ML estimates for known or invented materials (not simulated directly)

We ran ML-HSE06 + spin-orbit coupling on GaAs/Al0.875Ga0.125As0.1875Sb0.8125 on AlAs0.55Sb0.45(001) (remark: this method failed a lab check) and found that its electron barrier from the first layer into the second is 0.68 eV.
When the InxGa1−xAs (x = 0.5)/AlxGa1−xSb (x = 0.1875) heterojunction on a (001) InAs substrate is calculated with ML-HSE06 + spin-orbit coupling (remark: this method failed a lab check), the electron barrier from the first layer into the second is 0.97 eV.
We ran ML-HSE06 + spin-orbit coupling on In0.125Ga0.875Sb/Al0.3125Ga0.6875As0.9375Sb0.0625 on InP(001) (remark: this method failed a lab check) and found that its electron barrier from the first layer into the second is -0.30 eV.
We ran ML-HSE06 + spin-orbit coupling on In0.75Ga0.25As0.25P0.75/Hg0.0625Mg0.9375S0.6875Te0.3125 on InP(001) (remark: this method failed a lab check) and found that its electron barrier from the first layer into the second is 0.73 eV.
We ran ML-HSE06 + spin-orbit coupling on the InxGa1−xP (x = 0.125)/GaP heterojunction on a (001) GaAs substrate (remark: this method failed a lab check) and found that its electron barrier from the first layer into the second is -0.12 eV.
We ran ML-HSE06 + spin-orbit coupling on the In0.3125Ga0.6875As0.375Sb0.625/In0.125Al0.875As0.4375Sb0.5625 heterojunction on a (001) GaSb substrate (remark: this method failed a lab check) and found that its electron barrier from the first layer into the second is 0.72 eV.
When the Si1−xGex (x = 0.5)/Si1−xGex (x = 0.09375) heterojunction on a (110) Si0.875Sn0.125 substrate is calculated with ML-HSE06 + spin-orbit coupling (remark: this method failed a lab check), the electron barrier from the first layer into the second is -0.26 eV.
We ran ML-HSE06 + spin-orbit coupling on the In0.3125Al0.6875As0.6875P0.3125/GaAs heterojunction on a (110) MgSe substrate (remark: this method failed a lab check) and found that its electron barrier from the first layer into the second is -0.62 eV.